Ni6CdGaN2 in Pm
functional: ML-r²SCAN
G-modulus: 63 GPa